Estimates from a network trained on simulations for possibly hypothetical materials (not first-principles results):

[ML-r²SCAN+U] BaYSc2Se8 [C2]: hole eff. mass = 1.14 mₑ
[ML-r²SCAN+rVV10] C18H14Cl4CuS4O10 [P-1]: hole eff. mass = 11.2 mₑ
[ML-r2SCAN meta-GGA] RbY(SO4)2 [P21/m]: hole eff. mass = 10.0 mₑ
[ML-r²SCAN+rVV10] C6H4Cl2MnLi2 [Pnma]: hole eff. mass = 11.6 mₑ
[ML-r²SCAN+U+rVV10] Na2TiMnPbBr9 [R3]: hole eff. mass = 5.1 mₑ
[ML-r2SCAN meta-GGA] Ba24Nb15SbO64 [R3m]: hole eff. mass = 11.4 mₑ
[ML-r²SCAN+rVV10] Cs3LaAc2S6 [C2/m]: hole eff. mass = 1.85 mₑ
[ML-r²SCAN+U] FeGeF7 [P21/m]: hole eff. mass = 11.6 mₑ